According to ML-r²SCAN, Y4Zr3Ga3N8 (Pm) has a bulk modulus K of 165 GPa.
According to ML-r²SCAN, Ag2Zn2TeO6 (C2/m) has a bulk modulus K of 79 GPa.
At the ML-r²SCAN+rVV10 level, AgSb4Au3S8 (Pc) shows a bulk modulus K of 30.5 GPa.
At the ML-r²SCAN level, Sr2AlZn3Si8Ge5P11 (P4/mmm) shows a bulk modulus K of 77 GPa.
According to ML-r²SCAN+U, Ba2La2Ga4O11 (Pmmm) has a bulk modulus K of 157 GPa.
At the ML-r²SCAN level, ScRhPt6 (P4/mmm) shows a bulk modulus K of 239 GPa.
According to ML-r²SCAN, Pu2HCl3 (C2/m) has a bulk modulus K of 24.9 GPa.
At the ML-r²SCAN level, BaSr7Zn16B8Pt2Rh14 (P21/c) shows a bulk modulus K of 99 GPa.
According to ML-r²SCAN+U, Ti3GeO8 (P21/c) has a bulk modulus K of 234 GPa.
According to ML-r²SCAN, TaOAl6 (P4/mmm) has a bulk modulus K of 127 GPa.
According to ML-r²SCAN, Ga3O (R-3m) has a bulk modulus K of 85 GPa.
According to ML-r²SCAN, Sc2TaOs5Pd2 (P4/mbm) has a bulk modulus K of 244 GPa.
According to ML-r²SCAN, Zr3Ti3MnNb3Ga5 (Ibam) has a bulk modulus K of 129 GPa.
According to ML-r²SCAN+rVV10, CaGeH8 (C2/m) has a bulk modulus K of 20.9 GPa.
According to ML-r²SCAN, Cs2YbZnF6 (Fm-3m) has a bulk modulus K of 63 GPa.
At the ML-r²SCAN level, Ca3Pt2Pd2 (Pbcm) shows a bulk modulus K of 80 GPa.